Approximate values from a learned model for materials that may not exist (not first-principles results).

compound; symmetry; system; method; remark; result
Ta(110) coating on γ-LiAlO2-structured LiAlO₂(100); -; -; ML-r2SCAN+rVV10 with HSE06 band edges; -; electron barrier height 2.0 eV
CuMnO₃; #2; -; ML-r2SCAN+U; -; electron effective mass m* 2.3 m₀
amorphous Au73Si27 oxide; -; -; ML-DFT-r2SCAN; a learned potential made the glass; ε_s 11
(0001) AlLaO₆W surface; #149; -; ML-DFT-r2SCAN; -; ionisation energy 4.9 eV
Bi₂La₂Y; #127; -; ML-DFT-HSE06; -; estimated energy gap 0.0 eV
single-layer SnSe supported on VTe₂; -; -; ML-r2SCAN+rVV10; -; unrelaxed separation energy per unit area 0.4 J m⁻²
SrTh5Sb3; Pm; (100) surface; ML-r2SCAN+rVV10; -; surface energy γ 1.0 J m⁻²
Ge₂Se₃Sn; #71; -; ML-DFT-r2SCAN; -; electron effective mass m* 0.16 m₀
tetragonal GeO₂(100) with an orthorhombic TlAgTe(100) overlayer; -; -; ML-r2SCAN+rVV10 with HSE06 band edges; -; E_v(TlAgTe) - E_v(GeO₂) 3.9 eV
B2AsS5; P3121; at 300 K; ML-r2SCAN+rVV10; -; lattice thermal conductivity κ_pure of isotopically pure material 2.5 W/(m·K)
In₀.₃₇₅Ga₀.₆₂₅As/AlP heterojunction, coherently strained to (001)-oriented GaP; -; -; ML-HSE06 with spin–orbit coupling; this method failed a lab check; E_v(In₀.₃₇₅Ga₀.₆₂₅As) - E_v(AlP) 1.5 eV
(100) PtSnSr surface; #62; -; ML-DFT-r2SCAN; -; vacuum work function 2.4 eV
largely disordered PdTi on amorphous HfO2; -; -; ML-DFT-r2SCAN; "a learned potential made the glass; this method failed a lab check"; EWF 3.8 eV
C₇Y₄; #14; interstitial H atom (Hᵢ), in the growth that favours it most; ML-r2SCAN with HSE06 band edges; further charges may be stable; formation energy ΔE_f with the Fermi level at the center of the bandgap 0.0 eV
Fm-3m SrS(100) on P-4m2 AlInP2(100) [zincblende (110)]; -; -; ML-r2SCAN+rVV10; this method failed a lab check; ideal work of separation (W_sep) 0.5 J m⁻²
non-crystalline Te₅₇Se₃₀Ga₁₃; -; -; ML-r2SCAN+rVV10; a learned potential made the glass; mass density (ρ) 5.3 g/cc
monolayer WSSe (S side down) on NiTe2; -; -; ML-r2SCAN+rVV10; -; unrelaxed separation energy per unit area 0.3 J m⁻²
GeSc₂Te₄; #12; -; ML-r2SCAN+rVV10; -; average LTC at 300 K excluding isotope scattering, from r2SCAN Boltzmann transport calculations 1.2 W/(m·K)
(101̄2) MnP surface; #194; -; ML-DFT-r2SCAN; -; vacuum work function 4.6 eV
single-layer MoSi₂N₄ supported on AuAl₂(111); -; -; ML-r2SCAN+rVV10 with HSE06 band edges; this method failed a lab check; electron barrier height 0.4 eV
Ga₃InIr₄Sr₂; #115; -; ML-DFT-HSE06; -; estimated energy gap 0.0 eV
In₀.₁₈₇₅Ga₀.₈₁₂₅N/In₀.₃₇₅Al₀.₅Ga₀.₁₂₅N heterojunction, coherently strained to (0001)-oriented In₀.₁₂₅Ga₀.₈₇₅N; -; -; ML-HSE06 with spin–orbit coupling; this method failed a lab check; E_c(In₀.₃₇₅Al₀.₅Ga₀.₁₂₅N) - E_c(In₀.₁₈₇₅Ga₀.₈₁₂₅N) 0.1 eV
GdMoN₄Sc; #70; -; ML-DFT-r2SCAN; -; high-frequency dielectric constant 7.8
Au₂Ga contact on Ga₂AsSb(001); -; -; ML-r2SCAN with HSE06 band edges; this method failed a lab check; electron barrier height 0.3 eV
Cr(110) coating on β-YF3-structured YF₃(001); -; -; ML-r2SCAN+rVV10 with HSE06 band edges; -; electron barrier height 3.6 eV
monolayer WSSe (S side down) on Zn(0001); -; -; ML-r2SCAN+rVV10; -; unrelaxed separation energy per unit area 0.4 J m⁻²
Ta(110) coating on bixbyite-structured Sc₂O₃(110); -; -; ML-r2SCAN+rVV10 with HSE06 band edges; -; electron barrier height 1.5 eV
Al dissolved in Pt at 650 K; -; -; ML-DFT-r2SCAN; -; free energy of solute segregation to grain boundaries 0.0 eV
hexagonal PtSn(101̄1)/monoclinic Li₃TaO₄(001) interface; -; -; ML-r2SCAN+rVV10; this method failed a lab check; ideal work of separation (W_sep) 0.9 J m⁻²
AgSe₃Y₄; #65; -; ML-DFT-r2SCAN; -; plasma frequency ω_p 3.0 eV
Br₈Fe₂KRb; #2; -; ML-r2SCAN+U+rVV10; -; electron effective mass m* 33 m₀
non-crystalline Si₀.₅₉Ta₀.₄₁O₁.₃₂N₀.₅₉; -; -; an ML model of a learned potential; -; mass density (ρ) 4.8 g/cc